At the ML-r²SCAN level, monoclinic SrPb2NpO6 (space group P21/c, #14) shows an enthalpy of formation of -2.38 eV atom⁻¹. According to ML-r²SCAN+rVV10, triclinic RaCr9Bi8O40 (space group P1, #1) has an enthalpy of formation of -1.77 eV atom⁻¹.